Machine-learning estimates, not calculations

Compound, Method, Remark, Result
Mg(0001) on MoSi2(110) (molybdenum disilicide structure), ML-predicted r2SCAN+rVV10, "this method has passed no lab check, and failed one on pairs that react", interfacial cleavage energy 2 J m-2
β-BiF3(100)/tetragonal GeO2(100) junction, ML-predicted r2SCAN+rVV10, -, work of separation (WoS) 0.8 J m-2
face-centered cubic Pt(100)/tetragonal TiH2(112) junction, ML-predicted r2SCAN+rVV10, -, work of separation (WoS) 3.8 J m-2
P63/mmc SrIn2P2(10-10) on Pnma SnSe(100), ML-predicted r2SCAN+rVV10, -, work of separation (WoS) 0.4 J m-2
KBr(110) (rock salt structure)/Pb(001) interface, ML-predicted r2SCAN+rVV10, this method failed a lab check: a work of adhesion's change between two substrates, interfacial cleavage energy 0.3 J m-2
PbFCl-type LaSF(101)/trigonal CaZn2As2(10-11) junction, ML-predicted r2SCAN+rVV10, -, work of separation (WoS) 0.7 J m-2
hexagonal AlN(11-20)/orthorhombic Ag2BaSnSe4(001) junction, ML-predicted r2SCAN+rVV10, -, work of separation (WoS) 0.9 J m-2
H-phase Ti2AlN(0001)/orthorhombic GeSe(001) junction, ML-predicted r2SCAN+rVV10, this method failed a lab check: work of separation, work of separation (WoS) 3 J m-2